A fitted model's guesses for materials that may not exist:

Calculations on Hg0.4375Cd0.5625Te/In0.25Al0.75As on In0.6875Ga0.3125Sb(001) with ML-HSE06+SOC (remark: this method failed a lab check) yield a barrier height for holes going from Hg0.4375Cd0.5625Te to In0.25Al0.75As of 0.03 eV.
With ML-HSE06+SOC, we obtain for Si1−xGex (x = 0.375)/Sn1−xInx (x = 0.625) on a (001) Si0.25Ge0.75 substrate (remark: this method failed a lab check) a barrier height for holes going from Si0.625Ge0.375 to Sn0.375In0.625 of -0.76 eV.
Calculations on Cd0.8125Mg0.1875S0.0625Te0.9375/CdTe on a (001) Zn0.125Cd0.875Te substrate with ML-HSE06+SOC (remark: this method failed a lab check) yield a barrier height for holes going from Cd0.8125Mg0.1875S0.0625Te0.9375 to CdTe of -0.15 eV.
With ML-HSE06+SOC, we obtain for Si1−xGex (x = 0.03125)/Ge on a (001) GaAs0.375P0.625 substrate (remark: this method failed a lab check) a barrier height for holes going from Si0.96875Ge0.03125 to Ge of -0.87 eV.
With ML-HSE06+SOC, we obtain for In0.125Al0.875N/ZnO on GaN(0001) (remark: this method failed a lab check) a barrier height for holes going from In0.125Al0.875N to ZnO of -0.52 eV.
Calculations on In0.8125Al0.1875As/Cd0.125Mg0.875S0.5Se0.5 on In0.125Al0.875As(110) with ML-HSE06+SOC (remark: this method failed a lab check) yield a barrier height for holes going from In0.8125Al0.1875As to Cd0.125Mg0.875S0.5Se0.5 of 2.07 eV.
With ML-HSE06+SOC, we obtain for In0.3125Ga0.6875P0.4375Sb0.5625/Al0.5Ga0.5As0.4375Sb0.5625 on a (001) InP substrate (remark: this method failed a lab check) a barrier height for holes going from In0.3125Ga0.6875P0.4375Sb0.5625 to Al0.5Ga0.5As0.4375Sb0.5625 of 0.16 eV.
With ML-HSE06+SOC, we obtain for In0.0625Al0.9375As/GaAs0.8125P0.1875 on GaAs(001) (remark: this method failed a lab check) a barrier height for holes going from In0.0625Al0.9375As to GaAs0.8125P0.1875 of -0.45 eV.
Calculations on GaAs/In0.25Al0.75As0.75Sb0.25 on a (001) InP substrate with ML-HSE06+SOC (remark: this method failed a lab check) yield a barrier height for holes going from GaAs to In0.25Al0.75As0.75Sb0.25 of 0.26 eV.
Calculations on ZnxMg1−xS (x = 0.0625)/Al0.375Ga0.625As0.9375P0.0625 on a (001) ZnSe substrate with ML-HSE06+SOC (remark: this method failed a lab check) yield a barrier height for holes going from Zn0.0625Mg0.9375S to Al0.375Ga0.625As0.9375P0.0625 of -2.26 eV.
With ML-HSE06+SOC, we obtain for InxGa1−xAs (x = 0.9375)/Al0.4375Ga0.5625As0.0625Sb0.9375 on a (001) GaSb substrate (remark: this method failed a lab check) a barrier height for holes going from In0.9375Ga0.0625As to Al0.4375Ga0.5625As0.0625Sb0.9375 of -0.35 eV.
With ML-HSE06+SOC, we obtain for In0.9375Al0.0625As0.875Sb0.125/In0.4375Al0.5625As0.5625Sb0.4375 on InAs(001) (remark: this method failed a lab check) a barrier height for holes going from In0.9375Al0.0625As0.875Sb0.125 to In0.4375Al0.5625As0.5625Sb0.4375 of 0.02 eV.
With ML-HSE06+SOC, we obtain for Al0.1875Ga0.8125As0.625P0.375/GaAs1−xPx (x = 0.25) on a (001) GaAs substrate (remark: this method failed a lab check) a barrier height for holes going from Al0.1875Ga0.8125As0.625P0.375 to GaAs0.75P0.25 of -0.15 eV.
Calculations on AlxGa1−xP (x = 0.125)/InxGa1−xAs (x = 0.5) on a (001) GaAs0.1875P0.8125 substrate with ML-HSE06+SOC (remark: this method failed a lab check) yield a barrier height for holes going from Al0.125Ga0.875P to In0.5Ga0.5As of -0.90 eV.
With ML-HSE06+SOC, we obtain for CdS1−xSex (x = 0.875)/CdSe on a (110) InP substrate (remark: this method failed a lab check) a barrier height for holes going from CdS0.125Se0.875 to CdSe of -0.07 eV.
With ML-HSE06+SOC, we obtain for In0.3125Ga0.6875As0.75P0.25/Al0.875Ga0.125As0.5625P0.4375 on In0.6875Al0.3125P(110) (remark: this method failed a lab check) a barrier height for holes going from In0.3125Ga0.6875As0.75P0.25 to Al0.875Ga0.125As0.5625P0.4375 of 0.48 eV.
With ML-HSE06+SOC, we obtain for Al0.5625Ga0.4375As0.6875P0.3125/InxAl1−xAs (x = 0.0625) on a (001) GaAs substrate (remark: this method failed a lab check) a barrier height for holes going from Al0.5625Ga0.4375As0.6875P0.3125 to In0.0625Al0.9375As of 0.08 eV.
Calculations on Si0.5625Ge0.4375/Si0.6875Ge0.3125 on Si0.25Ge0.75(001) with ML-HSE06+SOC (remark: this method failed a lab check) yield a barrier height for holes going from Si0.5625Ge0.4375 to Si0.6875Ge0.3125 of 0.06 eV.
With ML-HSE06+SOC, we obtain for In0.5Ga0.5As0.3125P0.6875/In0.625Ga0.375As0.5P0.5 on a (001) In0.25Al0.75As substrate (remark: this method failed a lab check) a barrier height for holes going from In0.5Ga0.5As0.3125P0.6875 to In0.625Ga0.375As0.5P0.5 of -0.11 eV.
With ML-HSE06+SOC, we obtain for AlAs1−xSbx (x = 0.3125)/In0.0625Al0.9375As0.9375Sb0.0625 on a (001) In0.9125Al0.0875As substrate (remark: this method failed a lab check) a barrier height for holes going from AlAs0.6875Sb0.3125 to In0.0625Al0.9375As0.9375Sb0.0625 of 0.13 eV.
Calculations on Si1−xGex (x = 0.1875)/AlAs1−xPx (x = 0.75) on a (110) Si0.25Ge0.75 substrate with ML-HSE06+SOC (remark: this method failed a lab check) yield a barrier height for holes going from Si0.8125Ge0.1875 to AlAs0.25P0.75 of 0.82 eV.
Calculations on AlAs1−xSbx (x = 0.0625)/In0.6875Ga0.3125As0.125P0.875 on a (001) AlAs substrate with ML-HSE06+SOC (remark: this method failed a lab check) yield a barrier height for holes going from AlAs0.9375Sb0.0625 to In0.6875Ga0.3125As0.125P0.875 of -0.08 eV.
With ML-HSE06+SOC, we obtain for HgxCd1−xS (x = 0.375)/Hg0.375Cd0.625S0.875Te0.125 on a (001) InP substrate (remark: this method failed a lab check) a barrier height for holes going from Hg0.375Cd0.625S to Hg0.375Cd0.625S0.875Te0.125 of -0.33 eV.
Calculations on InP/Al0.875Ga0.125As0.8125P0.1875 on a (110) GaAs substrate with ML-HSE06+SOC (remark: this method failed a lab check) yield a barrier height for holes going from InP to Al0.875Ga0.125As0.8125P0.1875 of 0.32 eV.